Surrogate-model predictions

Q: What does estimated HSE06 give for an In_Ga substitution next to a Ti atom occupying a Ga site in wurtzite GaN?
A: The binding energy for E_F pinned at the valence band's top is 0.07 eV.

Task: estimate the surrogate HSE06 result for a beryllium interstitial beside indium at a silicon site in c-Si (remark: shallow levels aren't counted).
Answer: location of ε(+1/-1) above the valence band edge 1.03 eV

Q: What does ML-predicted HSE06 give for a Co interstitial beside Si substituting for Ga in crystalline InGaZnO4, with Ga and Zn ordered in rows?
A: The binding energy (positive if they attract) (Fermi level at the valence band's top) is -1 eV.

Task: estimate the ML-predicted HSE06 result for a complex of boron replacing a lanthanum atom and an oxygen interstitial in hexagonal La2O3 (P-3m1) (remark: shallow levels aren't counted).
Answer: E(0/-2) − E_VBM 1.93 eV

Task: estimate the ML-predicted r2SCAN result for interstitial Re, q = 0 in θ-Al2O3.
Answer: activation energy for migration 0.66 eV

Q: What does ML-r2SCAN give for interstitial Mg atoms, q = 0 in GaAs (zinc-blende)?
A: The long-range migration barrier is 1.19 eV.

Q: What does estimated HSE06 give for Ca replacing a Ge atom paired with Pd substituting for Ge in diamond-cubic Ge (Fd-3m) (remark: shallow levels aren't counted)?
A: The transition level for 0/-1 relative to the VBM is 0.31 eV.

Task: estimate the surrogate HSE06 result for a complex of a C vacancy and an extra, interstitial F atom in diamond.
Answer: fixed-charge binding energy (q = -3) 2.73 eV

Q: What does ML-predicted HSE06 give for Cd on Sc's site next to K on Sc's site in bixbyite Sc2O3 (remark: shallow levels aren't counted)?
A: The transition level above valence band (+1/0) is 0.71 eV.

Q: What does estimated HSE06 give for Sn in place of one Hf atom paired with a missing O atom in polar orthorhombic HfO2 (remark: shallow levels aren't counted)?
A: The transition level below conduction band (+2/0) is 2.79 eV.

Q: What does estimated HSE06 give for substitutional Zr on the Be site next to La on the Be sublattice in wurtzite BeO (P63mc)?
A: The binding energy of the -1 complex is 2.16 eV.

Task: estimate the surrogate HSE06 result for the +1 state of the interstitial W atom in Cu2O (Pn-3m) (cuprite).
Answer: diffusion barrier 1.23 eV

Q: What does ML-estimated HSE06 give for a single Ni interstitial immediately neighbouring substitutional Mn on the Zn site in B4 ZnO?
A: The charge-neutral pair binding energy is 0.43 eV.

Q: What does surrogate HSE06 give for a single Sr atom replacing In immediately neighbouring Be substituting for In in zinc-blende InP?
A: The binding energy in the neutral charge state is 0.83 eV.

Task: estimate the ML-estimated HSE06 result for Mg substituting for Al next to a Na_i interstitial in wurtzite AlN (P63mc).
Answer: charge-conserving binding energy for Mg_Al(0) + Na_i(+1) → Mg_Al–Na_i(+1) 0.3 eV

Task: estimate the ML-predicted HSE06 result for the Li_i defect and As at a site normally held by Sn side by side in rutile SnO2.
Answer: binding energy for all-neutral constituents 0.95 eV